Compound  Symmetry  Case  Functional  Remark  Result
LiSrN  P42/mmc  C-on-N substitution  an ML model of the study of a defect (r2SCAN, against HSE06's band edges)  further charges may be stable  ΔE_f of the defect at midgap under optimal growth conditions for its formation 2.72 eV
In0.25Ga0.75As/GaAs0.1875P0.8125 on In0.5Al0.5As(001)  -  -  ML-HSE06+SOC  this method failed a lab check  conduction band offset ΔE_c (positive if lower in In0.25Ga0.75As) 0.34 eV
NaSr3Zn3(BO3)3F4  R3m  -  ML-hybrid DFT (HSE06)  -  ε_∞ 2.55
YSc3Rh  Pmmn  (102) surface  ML-BEEF-vdW, on RPBE's structures  -  BEEF-vdW adsorption energy of CO -3.09 eV
TiAlGaO5  Pmmm  neutral missing O atom, O-rich regime  ML-DFT (r2SCAN)  -  defect formation enthalpy ΔH_f 4.80 eV
lithium metaplumbate  C2/c  at a temperature of 300 K  ML-DFT (r2SCAN)  -  lattice thermal conductivity κ_l in the absence of isotopic disorder 1.64 W/mK
In0.75Ga0.25As/GaAs0.5Sb0.5 heterostructure, (110) orientation, at the in-plane lattice constant of GaSb  -  -  ML-HSE06+SOC  this method failed a lab check  valence band offset ΔE_v (positive if lower in GaAs0.5Sb0.5) -0.36 eV
TaV5Ni3Ru6W3  Cmmm  -  ML-DFT (r2SCAN)  -  bulk resistivity at room temperature 40.6 μΩ·cm
GdOCl  P4/nmm  -  ML-hybrid DFT (HSE06)  -  ε_∞ 3.95
Cs3HI2  Amm2  -  ML-r2SCAN+rVV10  -  electron effective mass 0.62 mₑ
glassy Al0.66B0.3Zr0.04O1.05N0.31  -  -  ML-r2SCAN+rVV10  a learned potential made the glass  energy of formation -2.58 eV per atom
monoclinic yttrium orthosilicate (11-1)/low-pressure magnesium boron nitride (10-10), fit 2  -  -  ML-r2SCAN+rVV10 with HSE06 band edges  -  valence band offset ΔE_v (positive if lower in Mg3BN3) -2.59 eV
Mg5Se4S  Immm  Co on Mg's site  ML-r2SCAN with HSE06 band edges  further charges may be stable  (0/-) defect level above the top of the valence band 2.21 eV
Bi3SbS  Pnma  (021) slab  ML-r2SCAN+rVV10  -  surface energy per unit area 0.38 J m⁻²
interface between platinum(001) and rock salt-structured hafnium carbide (001)  -  -  ML-r2SCAN+rVV10  this method failed a lab check  W_sep 3.70 J m⁻²
Pna21 CdP2(100) on R-3 La4Ti3O12(0001)  -  -  ML-r2SCAN+rVV10 with HSE06 band edges  -  valence band offset ΔE_v (positive if lower in La4Ti3O12) 2.53 eV